{"compound": "PtRu6Au", "space_group": "P4/mmm", "method": "ML-DFT-r2SCAN", "volume-specific absorption cross-section σ_abs/V of a small sphere in H₂O (700–1350 nm) [μm²/μm³]": 1.72}